monoclinic HNO$_3$ (Cm, no. 8) was studied in ML-DFT (r2SCAN), where its electron polaron mass equals 14.0 m_e.
Within ML-r2SCAN+rVV10 and r2SCAN, La2Se2S (P42/m) is found to have an electron polaron mass of 0.78 m_e.
La3AuGeSe7 (P63) was studied in ML-DFT (r2SCAN), where its electron polaron mass equals 0.93 m_e.
Within ML-r2SCAN+rVV10 and r2SCAN, orthorhombic ordered In$_{0.5}$Al$_{0.5}$PS$_4$ (P222, no. 16) is found to have an electron polaron mass of 5.4 m_e.
CaHAt (P4/nmm) was studied in ML-r2SCAN+rVV10 and r2SCAN, where its electron polaron mass equals 0.78 m_e.
W3PtSe2S6 (P-6m2) was studied in ML-r2SCAN+rVV10 and r2SCAN, where its electron polaron mass equals 0.58 m_e.
trigonal CdBeS$_2$ (P3m1, no. 156) was studied in ML-r2SCAN+rVV10 and r2SCAN, where its electron polaron mass equals 0.280 m_e.
Within ML-DFT (r2SCAN), tetragonal Cu$_2$CdSnSeS$_3$ (I$\bar{4}$2d, no. 122) is found to have an electron polaron mass of 0.071 m_e.
hexagonal Cd$_2$MgSe$_2$S (P6$_3$/mmc, no. 194) was studied in ML-r2SCAN+rVV10 and r2SCAN, where its electron polaron mass equals 0.181 m_e.
Within ML-DFT (r2SCAN), cubic AgBC$_4$N$_4$ (silver tetracyanoborate) (P$\bar{4}$3m, no. 215) is found to have an electron polaron mass of 7.9 m_e.
FeS3 (P21/m) was studied in ML-r2SCAN+rVV10 and r2SCAN, where its electron polaron mass equals 1.49 m_e.
Within ML-r2SCAN+rVV10 and r2SCAN, tetragonal Ga$_4$Cu$_3$AuS$_8$ (P4mm, no. 99) is found to have an electron polaron mass of 0.223 m_e.
Within ML-DFT (r2SCAN), monoclinic CsBiO$_2$ (C2/c, no. 15) is found to have an electron polaron mass of 2.10 m_e.
orthorhombic Li$_2$(OH)I (Pnma, no. 62) was studied in ML-DFT (r2SCAN), where its electron polaron mass equals 0.63 m_e.
Within ML-r2SCAN+rVV10 and r2SCAN, tetragonal SiF$_4$ (silicon(IV) fluoride) (I4/mmm, no. 139) is found to have an electron polaron mass of 1.58 m_e.
Within ML-DFT (r2SCAN), BiV3O9 (C2/c) is found to have an electron polaron mass of 7.7 m_e.